Machine-learning estimates, not calculations

tetragonal GeO2, Ta–In defect pair (Ta_Ge–In_Ge) | estimated HSE06 hybrid DFT | association energy for In_Ge^× + Ta_Ge^• -> (In_Ge-Ta_Ge)^• (positive = bound) 0.25 eV
GaN, vacancy–Na defect pair (V_N–Na_Ga) | estimated HSE06 hybrid DFT | association energy for Na_Ga′′ + V_N^• -> (Na_Ga-V_N)′ (positive = bound) 2.09 eV
monoclinic HfO2, La–In defect pair (La_Hf–In_Hf) | estimated HSE06 hybrid DFT | association energy for In_Hf^• + La_Hf^× -> (In_Hf-La_Hf)^• (positive = bound) 1.25 eV
rhombohedral LaAlO3 (No. 167), vacancy–As defect pair (V_La–As_La) | ML-predicted HSE06 hybrid DFT | association energy for As_La^•• + V_La^× -> (As_La-V_La)^•• (positive = bound) 0.77 eV